Crystal; Space group; Case; Method; Result
Cu2AgAu6; C2/m, monoclinic; -; ML-r2SCAN meta-GGA; formation energy -0.02 eV/atom
V4Sb3; Cmcm, orthorhombic; neutral point defect v_V, V-rich conditions; ML-r2SCAN meta-GGA; formation energy 0.89 eV